Every entry in this file is a machine-learned estimate of what the listed functional would return, not a calculated or measured result. Some random noise has been added.

In the case of the (Be_In–H_i) defect complex in CuAu-I ordered In0.5Ga0.5As (alloy with ordered site occupancy), the pair binding energy for neutral pair from neutral constituents (positive means attraction) from ML-DFT-HSE06 is 1.49 eV.
When the O interstitial paired with As at the S position (Oᵢ–As_S) in 2H-molybdenum(IV) sulfide is treated with ML-DFT-HSE06, the association energy (positive = bound) for neutral pair from neutral constituents is 0.18 eV.
In this work, the work of separation after relaxation for niobium monoxide-type NbO(110) covered first with 8.0e14 S atoms per square centimetre and then with Ti(0001) (remark: not checked against measurements) at the ML-DFT-r2SCAN level is about 2.3 J/m².
In ML-r2SCAN+rVV10, the relaxed work of adhesion associated with Cu(111) in contact with anti-rutile-type Ti2N(111) across an interface containing 1.2e15 atoms/cm² of Cl (remark: this method has passed no lab check, and failed one on pairs that react) is 1.6 J/m².
The ML-DFT-HSE06 data give the stepwise interstitial binding energy for a single B interstitial held at a vacant site bordered by one Ga in substitutional positions in diamond-cubic Ge (Fd-3m) (remark: all defects neutral) as 5.6 eV.
The ML-DFT-r2SCAN prediction for the interfacial segregation energy (energy at the preferred interface site, taking the semiconductor interior as zero) of Te at a site normally held by Si in the interfacial region of W/Si(111) (remark: an idealized interface) is -1.9 eV.
ML-DFT-HSE06 | a vacancy of O next to S on O's site in rutile SnO2 (P42/mnm) | binding energy (neutral pair from neutral constituents, > 0 is attractive) | 0.7 eV
In ML-DFT-r2SCAN, the solute segregation energy (energy with the dopant at its preferred interface site less that with it in the semiconductor) associated with an interface between V3Pd and Si(111) containing substitutional Al on the Si site (remark: an idealized interface) is about -1.8 eV.
For the Au$_{\mathrm{Si}}$–O$_{\mathrm{i}}$ complex in zinc-blende Si$_{0.5}$Ge$_{0.5}$ (ordered alloy structure), the binding energy (positive if they attract) (between neutral defects) at the ML-DFT-HSE06 level of theory is 0.96 eV.
Result for the Ir(001)/rutile-type IrO2(101) boundary decorated with 11.6 atoms of C per square nanometre (remark: not checked against measurements), ML-DFT-r2SCAN level, relaxed separation work (lower of the values for leaving the impurity on the film or on the substrate): 2.4 J/m².
This section concerns a film of Cu(111) on shcherbinaite-type V2O5(001) with N at a dose of 1.3e15 cm^-2 at the interface (remark: this method failed a lab check: a work of adhesion's change between two substrates), whose relaxed separation energy per unit area in ML-r2SCAN+rVV10 is 0.3 J/m².
We consider the Sc_In-Mo_In associate in bixbyite diindium trioxide, for which the ML-DFT-HSE06 pairing energy for neutral defects (energy released on pairing) is 0.3 eV.
